formula, symmetry, functional, magnetic moment [μB per atom]
RbBa2I4Br, "P21/c, No. 14", ML-vdW-DF3-opt2, 0.00